Values estimated by a neural network for possibly hypothetical materials

Within ML-r2SCAN+U, Ba$_6$Pu$_2$Sc$_2$Fe$_2$O$_{17}$ (space group P1) is found to have a m$_e$* of 23.6 mₑ.

Fr$_2$KCdF$_6$ (space group Fm$\bar{3}$m) was studied in ML-r²SCAN, where its modulus of rigidity equals 14.7 GPa.